magnesium zinc tin arsenide MgZnSn2As4 (I-4), lithium substitutional on magnesium (Li_Mg) | ML-r²SCAN+rVV10 with HSE06 band edges (remark: further charges may be stable) | transition level above valence band (0/-1): 0.01 eV
yttrium scandium selenide YScSe3 (C2/m), phosphorus substitutional on selenium (P_Se) | ML-r²SCAN+rVV10 with HSE06 band edges (remark: further charges may be stable) | transition level above valence band (0/-1): 0.36 eV
Ag4SiO4 (P42/n), N on O's site | ML-DD-RSH-CAM (remark: further charges may be stable) | transition level above valence band (0/-1): 1.64 eV
F1 La1 Se1 (Pbcm), holmium substitutional on lanthanum (Ho_La) | ML-r²SCAN with HSE06 band edges (remark: further charges may be stable; 4f levels left out) | transition level above valence band (0/-1): 2.87 eV
potassium cadmium oxide K2CdO2 (Pbcn), nitrogen substitutional on oxygen (N_O) | ML-HSE (remark: further charges may be stable) | transition level above valence band (0/-1): 2.35 eV
As6 O24 Sr1 Zr4 (R-3), terbium substitutional on strontium (Tb_Sr) | ML-r²SCAN with HSE06 band edges (remark: further charges may be stable; 4f levels left out) | transition level above valence band (0/-1): 4.35 eV
MgHf2O5 (Cmcm), Cu on Mg's site | ML-r²SCAN with HSE06 band edges (remark: further charges may be stable) | transition level above valence band (0/-1): 3.89 eV
Ag2 Mg1 Si1 Te4 (I-42m), aluminum substitutional on silicon (Al_Si) | ML-r²SCAN+rVV10 with HSE06 band edges (remark: further charges may be stable) | transition level above valence band (0/-1): 0.06 eV
ordered GeSe0.5S0.5 (Pmc21), aluminum substitutional on germanium (Al_Ge) | ML-DD-RSH-CAM (remark: further charges may be stable) | transition level above valence band (0/-1): 0.96 eV
Bi1 O4 Sb1 (C2/c), carbon substitutional on bismuth (C_Bi) | ML-DD-RSH-CAM (remark: further charges may be stable) | transition level above valence band (0/-1): 3.27 eV
BiSnSbO6 (P-31c), Al on Sn's site | ML-HSE (remark: further charges may be stable) | transition level above valence band (0/-1): 0.05 eV
Ga2O3 (Pbcn), Mg on Ga's site | ML-r²SCAN with HSE06 band edges (remark: further charges may be stable) | transition level above valence band (0/-1): 1.21 eV
terbium erbium silver selenide TbErAg2Se4 (Cmm2), magnesium substitutional on terbium (Mg_Tb) | ML-HSE (remark: further charges may be stable; 4f levels left out) | transition level above valence band (0/-1): 0.01 eV
americium aluminum gallium selenide AmAl3Ga2Se7 (P3), nitrogen substitutional on selenium (N_Se) | ML-r²SCAN+rVV10 with HSE06 band edges (remark: further charges may be stable) | transition level above valence band (0/-1): 0.43 eV
tantalum cobalt arsenide Ta4Co5As5 (I-4), tin substitutional on arsenic (Sn_As) | ML-r²SCAN with HSE06 band edges (remark: further charges may be stable) | transition level above valence band (0/-1): 0.99 eV
Ho2O3 (C2/m), Sr on Ho's site | ML-r²SCAN with HSE06 band edges (remark: further charges may be stable; 4f levels left out) | transition level above valence band (0/-1): 0.82 eV
O3 Sc2 Se8 Sr2 W3 (C2/m), oxygen on the tungsten site (O_W) | ML-r²SCAN+rVV10 with HSE06 band edges (remark: further charges may be stable) | transition level above valence band (0/-1): 0.59 eV
calcium gold oxide CaAu2O4 (I41/a), chlorine substitutional on oxygen (Cl_O) | ML-r²SCAN with HSE06 band edges (remark: further charges may be stable) | transition level above valence band (0/-1): 2.90 eV
luzonite-type In0.25Ga0.75As, cobalt substitutional on gallium (Co_Ga) | ML-r²SCAN+rVV10 with HSE06 band edges (remark: further charges may be stable) | transition level above valence band (0/-1): 0.17 eV
Na2Ca2NiTe6 (Pnma), Te vacancy | ML-DD-RSH-CAM (remark: further charges may be stable) | transition level above valence band (0/-1): 0.90 eV
magnesium molybdenum oxide MgMoO4 (C2/m), nitrogen substitutional on oxygen (N_O) | ML-r²SCAN with HSE06 band edges (remark: further charges may be stable) | transition level above valence band (0/-1): 1.97 eV
orthorhombic Ca2Sn, chromium substitutional on tin (Cr_Sn) | ML-r²SCAN with HSE06 band edges (remark: further charges may be stable) | transition level above valence band (0/-1): 0.19 eV
magnesium telluride MgTe (P63/mmc), iron substitutional on magnesium (Fe_Mg) | ML-HSE (remark: further charges may be stable) | transition level above valence band (0/-1): 1.43 eV
potassium dysprosium sulfide KDyS4 (P4/nbm), bromine substitutional on sulfur (Br_S) | ML-DD-RSH-CAM (remark: further charges may be stable; 4f levels left out) | transition level above valence band (0/-1): 1.05 eV